Approximate values from a learned model (not simulated directly)

## a-HfSiO₄ covered by crystalline WZrC₂, with 2 interfacial O atoms per nm²
ML-r²SCAN results
remark: a learned potential made the glass; this method failed a lab check
EWF: 5.1 eV

## a-HfO₂ covered by MnRe
ML-r²SCAN results
remark: a learned potential made the glass; this method failed a lab check
EWF: 4.1 eV

## crystalline Ta3Lu on amorphous ZrO2
ML-r²SCAN results
remark: a learned potential made the glass; this method failed a lab check
EWF: 3.6 eV

## a-ZrO₂ covered by crystalline NbRe, with 4.5 interfacial O atoms per nm²
ML-r²SCAN results
remark: a learned potential made the glass; this method failed a lab check
EWF: 4.0 eV

## a-ZrO₂ covered by crystalline NbWC₂, with 7 interfacial O atoms per nm²
ML-r²SCAN results
remark: a learned potential made the glass; this method failed a lab check
EWF: 4.3 eV

## crystalline W3Ti on amorphous Al2O3
ML-r²SCAN results
remark: a learned potential made the glass; this method failed a lab check
EWF: 4.2 eV

## a-HfSiO₄ covered by crystalline Ta₃WN₄
ML-r²SCAN results
remark: a learned potential made the glass; this method failed a lab check
EWF: 5.1 eV

## a-HfSiO₄ covered by largely disordered Ta₃Y
ML-r²SCAN results
remark: a learned potential made the glass; this method failed a lab check
EWF: 3.8 eV

## WSi3 on amorphous HfSiO4
ML-r²SCAN results
remark: a learned potential made the glass; this method failed a lab check
EWF: 4.4 eV

## a-HfO₂ covered by Ru₃Ti, with 7 interfacial O atoms per nm²
ML-r²SCAN results
remark: a learned potential made the glass; this method failed a lab check
EWF: 4.8 eV

## ScMo on amorphous HfO2
ML-r²SCAN results
remark: a learned potential made the glass; this method failed a lab check
EWF: 3.4 eV

## crystalline CuIr on amorphous Al2O3 with 2 O/nm² between them
ML-r²SCAN results
remark: a learned potential made the glass; this method failed a lab check
EWF: 5.5 eV

## a-SiO₂ covered by OsBa
ML-r²SCAN results
remark: a learned potential made the glass; this method failed a lab check
EWF: 2.8 eV

## a-HfO₂ covered by Ta₃Cu
ML-r²SCAN results
remark: a learned potential made the glass; this method failed a lab check
EWF: 3.8 eV

## a-HfO₂ covered by In₃Hf
ML-r²SCAN results
remark: a learned potential made the glass; this method failed a lab check
EWF: 3.9 eV

## a-HfO₂ covered by HfSr
ML-r²SCAN results
remark: a learned potential made the glass; this method failed a lab check
EWF: 3.3 eV

## a-ZrO₂ covered by IrMn
ML-r²SCAN results
remark: a learned potential made the glass; this method failed a lab check
EWF: 4.5 eV

## a-Al₂O₃ covered by largely disordered Y₃Ti
ML-r²SCAN results
remark: a learned potential made the glass; this method failed a lab check
EWF: 3.3 eV

## a-HfSiO₄ covered by Ta₃Lu
ML-r²SCAN results
remark: a learned potential made the glass; this method failed a lab check
EWF: 3.8 eV

## a-ZrO₂ covered by GaNb
ML-r²SCAN results
remark: a learned potential made the glass; this method failed a lab check
EWF: 4.1 eV

## a-HfO₂ covered by crystalline Ti₃CrC₄
ML-r²SCAN results
remark: a learned potential made the glass; this method failed a lab check
EWF: 4.5 eV

## a-SiO₂ covered by Au₃Nb
ML-r²SCAN results
remark: a learned potential made the glass; this method failed a lab check
EWF: 4.5 eV

## a-ZrO₂ covered by Cu₃Ag, with 4.5 interfacial O atoms per nm²
ML-r²SCAN results
remark: a learned potential made the glass; this method failed a lab check
EWF: 5.2 eV

## a-HfO₂ covered by Re₃La
ML-r²SCAN results
remark: a learned potential made the glass; this method failed a lab check
EWF: 3.4 eV